Estimates, from a fitted model

Each compound, then its ML-estimated shear modulus μ [gigapascals]
V2InAs = 58
orthorhombic EuNi (Pnma, no. 62) = 19.5
Nd2BeO4 = 68
AgCeF4 = 27.0
tetragonal CaMn2N1.86P0.14 (I4/mmm, no. 139) = 70
hexagonal CrPRu (P-62m, no. 189) = 107
V2Zn2Ru3O13 = 41.0
Yb2Dy3Er3 = 17.8